melt-quenched amorphous Ge31Si13Te39Se17 by ML-HSE06 (remark: a learned potential made the glass) -> predicted band gap Eg excluding band-tail states 1.55 eV